Neural-network predictions for materials that may not exist:

We ran ML-r²SCAN on ZrTi3Ni12 [P4/mmm, tetragonal] and found that its estimated energy band gap is 0.0 eV.

We ran ML-PBEsol on Ca11Si4O19 [Cm, monoclinic] and found that its estimated energy band gap is 3.7 eV.

We ran ML-r²SCAN on TbAgAl [P-62m, hexagonal] (remark: 4f levels left out) and found that its estimated energy band gap is 0.0 eV.

When Sr2YV6Cu9O17 [R3m] is calculated with ML-r2SCAN+U, the estimated energy band gap is 0.0 eV.

We ran ML-r2SCAN+rVV10 on Lu2Zr12W12Se42S9 [P-1, triclinic] and found that its estimated energy band gap is 0.5 eV.

We ran ML-r2SCAN+rVV10 on La3Au2O [Cmcm, orthorhombic] and found that its estimated energy band gap is 0.0 eV.

When Hf2In9As3S23 [P21/m, monoclinic] is calculated with ML-r2SCAN+rVV10, the estimated energy band gap is 1.0 eV.

We ran ML-r²SCAN on ScZr2TaO [P4/mmm, tetragonal] and found that its estimated energy band gap is 0.0 eV.

We ran ML-PBEsol on SrCd12Tl [Fm-3c, cubic] and found that its estimated energy band gap is 0.0 eV.

When Ta6Mn6Cr5Ru [P-3m1] is calculated with ML-r²SCAN, the estimated energy band gap is 0.0 eV.

When Y3Mg3Sc6Ir2Pt4 [Amm2] is calculated with ML-r²SCAN, the estimated energy band gap is 0.0 eV.

When silicon dicarbodiimide [I4122, tetragonal] is calculated with ML-r²SCAN, the estimated energy band gap is 4.6 eV.